Surrogate-model predictions for possibly hypothetical materials

Y16Bi15CoO48 (P1) / ML-r²SCAN, quasi-harmonic to first order / mean linear thermal expansion at 300 K by r2SCAN: 6.7 10⁻⁶/K
Ni2P2O7 (dinickel diphosphate) (P2_1/c, No. 14), V_O / ML-DD-RSH-CAM (remark: further charges may be stable) / transition level above valence band (+1/0): 3.56 eV
LaTe(100)/YP(100) / ML-r²SCAN+rVV10 (remark: this method failed a lab check) / work of separation: 0.99 J/m²
Ag6Zn2As3 (R-3m) / ML-r²SCAN / plasma frequency: 3.89 eV
monolayer GaTe on In(001) / ML-r²SCAN+rVV10 / unrelaxed work of separation: 0.31 J/m²
ordered Hg0.5Zn0.5Te(10-10) (P3m1, No. 156) / ML-r²SCAN / surface energy: 0.17 J/m2
a-Si0.6Be0.4O1.6 gate dielectric on InGaAs2 / ML-r²SCAN with hybrid band edges (remark: a learned potential made the glass; this method failed a lab check) / electron barrier: 4.63 eV
C16H20CoMo6N6O22 (P-1) / ML-HSE06 / predicted band gap: 2.91 eV
NbSn (P63/mmc) / ML-r²SCAN / shear modulus: 43.1 GPa
melt-quenched amorphous GeSbTe (atomic ratio Ge:Sb:Te = 9:36:55) / ML-r²SCAN+rVV10 (remark: a learned potential made the glass) / Young's modulus: 21.4 GPa
zirconium tantalum sulfide (ZrTa4S8) (P6_3/mmc, No. 194) / ML-r²SCAN / formation energy: -1.43 eV/atom
Ca-Ti-Ir compound CaTi2Ir2 (I4/mmm, No. 139) / ML-r²SCAN / formation energy: -0.78 eV/atom
BaTiO3 (barium metatitanate) (I4/mcm, No. 140), V_O, in the growth that favours it most / ML-r²SCAN with HSE06 band edges (remark: further charges may be stable) / formation energy with Fermi level in mid gap: -2.71 eV
F-43m GaP(110) on Fm-3m K2Pt(110) / ML-r²SCAN+rVV10 with HSE06 band edges / valence offset (film less substrate): 0.66 eV
lithium scandium indium sulfide (Li12Sc3InS12) (R-3, No. 148), (0001) slab / ML-r²SCAN / ionization energy: 4.86 eV
titanium copper lead selenide (Ti4Cu3Pb2Se4) (C2/m, No. 12) / ML-PBEsol+SOC / phonon-limited resistivity at 300 K: 117 μΩ cm